Learned estimates of DFT results for known or invented materials (not first-principles results).

largely disordered NiTa deposited on amorphous ZrO2, with 2 O/nm² at the interface
functional: ML-r2SCAN
remark: a learned potential made the glass; this method failed a lab check
effective work function: 3.91 eV

Rh2OF4 (space group No. 2)
functional: ML-r2SCAN
shear modulus: 37.2 GPa

Tl2Y2Te3Se (space group No. 156)
functional: ML-DD-r2SCANH with spin-orbit coupling
estimated band gap: 1.12 eV

W(100)/1L MoSe2 contact
functional: ML-r2SCAN+rVV10 with HSE06 band edges
remark: this method failed a lab check
electron barrier: 0.77 eV